| crystal | space group | case | method | remark | result |
|---|---|---|---|---|---|
| BaMg2As2(0001) (P-3m1)/ZnPtF6(01-12) (R-3) | - | - | ML-r²SCAN+rVV10 | this method failed a lab check | work of separation 1.39 J/m² |
| Cs4TeS5 | I4 | - | ML-DFT (r2SCAN) | - | hole mass 7.9 m_e |
| P-1 In4Sn3O12(01-1) on Fd-3m Ge(110), fit 2 | - | - | ML-r²SCAN+rVV10 | this method failed a lab check | work of separation 1.63 J/m² |
| K2Te5 | C2/m | - | ML-HSEsol | - | static dielectric constant 24.8 |
| melt-quenched amorphous Ta2O5-PbO-TiO2 (30.2 mol% PbO and 25.9 mol% TiO2, balance Ta2O5) | - | - | ML-r²SCAN with HSE06's shift | a learned potential made the glass; this method failed a lab check | estimated Tauc gap 4.17 eV |
| Mn2Nb14V16ZnSi7Ge8 | P4mm | - | ML-DFT (r2SCAN) | - | formation energy -0.51 eV/atom |
| ScNbO4(110) (P2/c)/AgAlSe2(110) (I-42d) | - | - | ML-r²SCAN+rVV10 | this method failed a lab check | work of separation 0.89 J/m² |
| ZrGe on GaN(10-10) | - | - | ML-r²SCAN with HSE06 band edges | this method failed a lab check | electron barrier 0.77 eV |
| ErSiAg2Ge | R3m | - | ML-DFT (r2SCAN) | - | formation energy -0.33 eV/atom |
| (100)-oriented Mg4PtZn surface | F-43m | - | ML-DFT-PBEsol | - | work function 3.73 eV |
| La4SnHg4Pb3 | Pm-3m | lanthanum vacancy hopping, path: the easiest | ML-r²SCAN on a learned potential's paths | - | migration barrier 1.58 eV |
| AgZnBSe3 | C2221 | - | ML-r²SCAN and r²SCAN+rVV10 | - | electronic permittivity 7.15 |
| Nb2P4O15 | P-1 | - | ML-DFT (r2SCAN) | - | hole mass 12.2 m_e |
| C12H12AgNO3S | P21 | hydrogen monovacancy (VH), at the chemical potential limit most favorable to the defect | ML-r²SCAN+rVV10 with HSE06 band edges | further charges may be stable | formation energy with Fermi level in mid gap 1.32 eV |
| Ca2Mn2O2SeTe | Cm | - | ML-DFT (r2SCAN) | - | estimated band gap 1.96 eV |
| NiHg2F6 | C2/c | - | ML-r²SCAN+U+rVV10 | - | bulk modulus 85 GPa |
| amorphous Si1O1.71N0.19 on 3C-SiC | - | - | ML-r²SCAN with hybrid band edges | a learned potential made the glass; this method failed a lab check | electron barrier 3.68 eV |
| Cs3RuF7 | P4/mbm | - | ML-DFT (r2SCAN) | - | formation energy -2.66 eV/atom |
| Y2Np3Co6Ge11 | P-6 | - | ML-DFT-PBEsol | - | estimated band gap 0.00 eV |
| BiCuPdTe3 | P212121 | - | ML-hybrid DFT (HSE06) | - | electronic permittivity 22.8 |
| Sc2Fe5CuSiAs2Pt4 | P4/nmm | - | ML-DFT (r2SCAN) | - | bulk modulus 156 GPa |
| (100)-oriented Y2S3 surface | Imm2 | from the bulk band edges | ML-DFT (r2SCAN) | - | ionization potential 5.49 eV |
| BiSb4AsWO12 | C2/c | - | ML-DFT (r2SCAN) | - | hole mass 4.5 m_e |
| Ir3Ag on amorphous Al2O3 | - | - | ML-DFT (r2SCAN) | a learned potential made the glass; this method failed a lab check | effective work function 4.45 eV |
| PbPoO3 | R3c | (11-20) surface | ML-r²SCAN+rVV10 | - | surface energy 0.59 J/m2 |
| melt-quenched amorphous Na2O/ZrO2-doped SiO2 (16.3 mol% Na2O and 7 mol% ZrO2) | - | - | ML-r²SCAN+rVV10 | a learned potential made the glass | formation energy -2.89 eV/atom |
| Nd6Y4Si2N9 | P31 | - | ML-DFT (r2SCAN) | - | resistivity at 300 K 74 μΩ cm |
| RhBi on CdS(10-10) | - | - | ML-DFT (r2SCAN) | - | interface energy 0.56 J/m² |
| BeSiAsP | I212121 | lithium-for-beryllium substitution (LiBe) | ML-r²SCAN with HSE06 band edges | further charges may be stable | transition level above valence band (+1/0) 0.01 eV |
| ZnFeZr2O6 | P1 | - | ML-r²SCAN+U and HSE06 | - | electronic permittivity 4.30 |
| LiRhS2 | P-3m1 | interstitial hydrogen atom (H(i)) | ML-DD-RSH-CAM | further charges may be stable | transition level above valence band (+1/0) 1.35 eV |
| MgCdTeSe | R3m | (11-20) surface, from the bulk band edges | ML-r²SCAN+rVV10 | - | ionization potential 5.45 eV |